* orthorhombic Ca3Ac2Fe6Si4Ir7 (space group Pmn2_1, no. 31): ML-DFT-r2SCAN imaginary relative permittivity (2nk) at 633 nm 20.6